Formula; Symmetry; Case; Theory; Remark; Result
ordered ScMg0.5Zn1.5; #123; -; ML-r2SCAN; -; modulus of elasticity in shear 43.3 GPa
1L WSi2N4/Au(110) interface; -; -; ML-r²SCAN+rVV10 with HSE06 band edges; this method failed a lab check; n-type barrier height 1.26 eV
Zr7P4; #12; -; ML-r2SCAN; -; modulus of elasticity in shear 71 GPa
InPO4; I-4; O vacancy; ML-HSE06; further charges may be stable; acceptor ionization energy (0/−) 5.21 eV
Sn/Si0.9375Sn0.0625 heterostructure grown on Si0.3125Ge0.6875(001); -; -; ML-HSE06 with spin–orbit coupling; this method failed a lab check; conduction band offset (Si0.9375Sn0.0625 relative to Sn) -0.46 eV
Y25Te5Se8S12; R3m; -; ML-r²SCAN+rVV10; -; plasma frequency ωp 2.13 eV
Sc5Si3/AlGaN2(000-1) interface; -; -; ML-r2SCAN; -; interface energy -0.58 J m⁻²
Tl2TeBr4F2; #12; -; ML-r²SCAN+rVV10; -; CBM effective mass 0.58 m₀